Machine-learning estimates, not calculations

Within ML-estimated r2SCAN+rVV10, Fm-3m ScSb(100) on I-4 ZnGa2Te4(100) (remark: this method failed a lab check: work of separation) is found to have an interface separation energy of 0.4 J/m2. Within ML-estimated r2SCAN+rVV10, C15 ZrW2(110) grown on hexagonal Nb2AlC(0001) is found to have an interface separation energy of 4.83 J/m2. Within ML-estimated r2SCAN+rVV10, hexagonal Ru(0001) grown on orthorhombic BaI2(001) (remark: this method failed a lab check: work of separation) is found to have an interface separation energy of 0.78 J/m2. Within ML-estimated r2SCAN+rVV10, P63mc ZnO(11-20) on I4/mmm Cs2HgO2(110) is found to have an interface separation energy of 0.7 J/m2. Within ML-estimated r2SCAN+rVV10, CsCl-type NdCd(100) grown on hexagonal Tb(0001) is found to have an interface separation energy of 2.45 J/m2. Within ML-estimated r2SCAN+rVV10, the Ta2C(01−12) (anti-CdI2 type)–Au(001) interface (remark: this method has passed no lab check, and failed one on pairs that react) is found to have a work of interfacial separation per unit area of 3.51 J/m2. TiSi2(001) [Fddd] grown on tetragonal LaOF(100) was studied in ML-estimated r2SCAN+rVV10 (remark: this method failed a lab check: work of separation), where its interface separation energy equals 1.4 J/m2. tetragonal Ba2Nb5O9(001) grown on cubic YB6(111) was studied in ML-estimated r2SCAN+rVV10, where its interface separation energy equals 1.01 J/m2. Within ML-estimated r2SCAN+rVV10, monoclinic Ni3Sn4(001) grown on cubic Rb2Te(111) (remark: this method failed a lab check: work of separation) is found to have an interface separation energy of 0.34 J/m2. cubic GaAs(110) grown on tetragonal PbClF(001) was studied in ML-estimated r2SCAN+rVV10, where its interface separation energy equals 0.21 J/m2. Cu3Au(111) on IrSi(011) (MnP structure) was studied in ML-estimated r2SCAN+rVV10 (remark: this method has passed no lab check, and failed one on pairs that react), where its work of interfacial separation per unit area equals 2.89 J/m2. cubic SrHg(110) grown on 1:2 ordered perovskite Ba3MgNb2O9(10-12) was studied in ML-estimated r2SCAN+rVV10 (remark: this method failed a lab check: work of separation), where its interface separation energy equals 1.33 J/m2. I41/amd Mo2N(101) on Fm-3m LaP(100) was studied in ML-estimated r2SCAN+rVV10 (remark: this method failed a lab check: work of separation), where its interface separation energy equals 3.11 J/m2. Fm-3m ThN(111) on F-43m BP(111)B was studied in ML-estimated r2SCAN+rVV10 (remark: this method failed a lab check: work of separation), where its interface separation energy equals 3.04 J/m2. Within ML-estimated r2SCAN+rVV10, hexagonal MgTe(11-20) grown on tetragonal WO3(001) is found to have an interface separation energy of 0.9 J/m2. Within ML-estimated r2SCAN+rVV10, tetragonal CoSn2(110) grown on rock-salt NaI(100) (remark: this method failed a lab check: work of separation) is found to have an interface separation energy of 0.31 J/m2. perovskite Ti3AlC(111) grown on cubic LaPb3(100) was studied in ML-estimated r2SCAN+rVV10, where its interface separation energy equals 2.34 J/m2. Within ML-estimated r2SCAN+rVV10, cubic Co2MnSi(111) grown on tetragonal La2O2Te(101) (remark: this method failed a lab check: work of separation) is found to have an interface separation energy of 1.44 J/m2. Within ML-estimated r2SCAN+rVV10, Pnma IrGe(001) on P4/nmm InBi(001) is found to have an interface separation energy of 1.39 J/m2. monoclinic BiVO4(010) grown on orthorhombic MgSiN2(010) was studied in ML-estimated r2SCAN+rVV10, where its interface separation energy equals 2.13 J/m2. monoclinic CuAl(001) grown on rhombohedral Cs2O(0001) was studied in ML-estimated r2SCAN+rVV10 (remark: this method failed a lab check: work of separation), where its interface separation energy equals 0.54 J/m2. Within ML-estimated r2SCAN+rVV10, tetragonal Ti2N(111) grown on orthorhombic V6Si5(110) is found to have an interface separation energy of 3.91 J/m2. Within ML-estimated r2SCAN+rVV10, R-3m LiPb(10-11) on P63/m Ti3Se4(11-20) is found to have an interface separation energy of 0.78 J/m2. Within ML-estimated r2SCAN+rVV10, hexagonal MgB2(10-10) grown on tetragonal ZnF2(100) (remark: this method failed a lab check: work of separation) is found to have an interface separation energy of 1.8 J/m2.